Approximate values from a learned model for known or invented materials (not calculations).

We ran ML-r2SCAN+rVV10 on Te0.42Al0.29Ga0.29OxNy glass (N/(N+O) = 0.43) (remark: a learned potential made the glass) and found that its mass density (ρ) is 4.88 g/cm3.